Estimated by a model fitted to DFT

estimated r²SCAN+rVV10 predicts that trigonal ZrTe$_2$(0001) grown on cubic CdS(111)A (remark: this method failed a lab check: work of separation) has a work of interfacial separation of 0.4 J m⁻².